Properties predicted by machine learning for known or invented materials.

We ran ML-r²SCAN+rVV10 on Cs3K2LiYFe3As5 in Pc and found that its hole effective mass m_p* is 3.3 m0.
We ran ML-r2SCAN on Fe4BiAu3O12 in I4/mmm, no. 139 and found that its hole effective mass m_p* is 1.69 m0.
We ran ML-r²SCAN+rVV10 on Ca4AsClO2F12 in C2/m, no. 12 and found that its hole effective mass m_p* is 18.0 m0.
We ran ML-r2SCAN on MgZnBi4Pt2O12 in Cc, no. 9 and found that its hole effective mass m_p* is 2.87 m0.